1. YCu$_{6}$O$_{8}$ (Fm$\bar{3}$m, cubic), (111) facet: ML-r2SCAN specific surface energy 0.84 J/m²
2. Gd$_{3}$RbF$_{10}$ (P6$_{3}$mc, hexagonal): ML-r2SCAN (remark: without LO-TO splitting) maximum zone-center phonon frequency (no LO-TO splitting) 504 cm⁻¹